Approximate values from a learned model for known or invented materials (not calculations)

* tetragonal BeBS2 [I-42d, no. 122], Co_Be defect, at the allowed chemical potentials that minimize its formation energy: ML-r²SCAN with HSE06 band edges (remark: further charges may be stable) formation energy with Fermi level at valence band top (charge +1) 0.08 eV